crystal & functional & remark & Schottky barrier height for electrons [eV] \\
\hline
Tl(0001)–MoSSe monolayer (Se side down) interface & ML-r²SCAN+rVV10 with HSE06 band edges & this method failed a lab check & 0.45 \\
monolayer ZrNCl on TaS2 & ML-r²SCAN+rVV10 with HSE06 band edges & this method failed a lab check & 1.51 \\
monolayer Bi2Te3 on Ir(111) & ML-r²SCAN+rVV10 with HSE06 band edges & this method failed a lab check & -0.59 \\
TaC(100)–WS2 monolayer interface & ML-r²SCAN+rVV10 with HSE06 band edges & this method failed a lab check & 0.22 \\
Zr(0001)–WS2 monolayer interface & ML-r²SCAN+rVV10 with HSE06 band edges & this method failed a lab check & 0.76 \\
ZrSiS–h-BN monolayer interface & ML-r²SCAN+rVV10 with HSE06 band edges & this method failed a lab check & 3.70 \\
1T-TaS2–HfSe2 monolayer interface & ML-r²SCAN+rVV10 with HSE06 band edges & this method failed a lab check & 0.46 \\
Zr(0001)–BiOCl monolayer interface & ML-r²SCAN+rVV10 with HSE06 band edges & this method failed a lab check & 0.60 \\
MoSi2(110)–antimonene monolayer interface & ML-r²SCAN+rVV10 with HSE06 band edges & this method failed a lab check & 0.72 \\
Cu(100)–WSSe monolayer (Se side down) interface & ML-r²SCAN+rVV10 with HSE06 band edges & this method failed a lab check & 0.86 \\
MoSi2(110)–α-In2Se3 monolayer (tetrahedral In down) interface & ML-r²SCAN+rVV10 with HSE06 band edges & this method failed a lab check & 0.15 \\
monolayer WSi2N4 on CoSi2(111) & ML-r²SCAN+rVV10 with HSE06 band edges & this method failed a lab check & 1.93 \\
Rh(110)–PtTe2 monolayer interface & ML-r²SCAN+rVV10 with HSE06 band edges & this method failed a lab check & 1.03 \\
NbN(100)–WSi2N4 monolayer interface & ML-r²SCAN+rVV10 with HSE06 band edges & this method failed a lab check & 0.07 \\
monolayer GeSe on Co(0001) & ML-r²SCAN+rVV10 with HSE06 band edges & this method failed a lab check & 0.98 \\
Au(100)–MoSSe monolayer (Se side down) interface & ML-r²SCAN+rVV10 with HSE06 band edges & this method failed a lab check & 0.94 \\
CoSi2(110)–WSi2N4 monolayer interface & ML-r²SCAN+rVV10 with HSE06 band edges & this method failed a lab check & 1.78 \\
monolayer MoSi2N4 on Pb(100) & ML-r²SCAN+rVV10 with HSE06 band edges & this method failed a lab check & 0.20 \\
TaSe2–HfSe2 monolayer interface & ML-r²SCAN+rVV10 with HSE06 band edges & this method failed a lab check & 0.77 \\
Mo(111)–MoTe2 monolayer interface & ML-r²SCAN+rVV10 with HSE06 band edges & this method failed a lab check & 0.63 \\
monolayer PtTe2 on IrTe2 & ML-r²SCAN+rVV10 with HSE06 band edges & this method failed a lab check & 0.74 \\
PdTe2–phosphorene monolayer interface & ML-r²SCAN+rVV10 with HSE06 band edges & this method failed a lab check & 0.79 \\
Cu(111)–WSi2N4 monolayer interface & ML-r²SCAN+rVV10 with HSE06 band edges & this method failed a lab check & 1.23 \\
Re(10-10)–TiS3 monolayer interface & ML-r²SCAN+rVV10 with HSE06 band edges & this method failed a lab check & 0.07 \\